{"formula": "Be2Ge2AsP3", "sg": "C2", "case": "O on P's site", "xc": "ML-r2SCAN with HSE06 band edges", "remark": "further charges may be stable", "acceptor ionization energy (0/-1) [eV]": 0.8}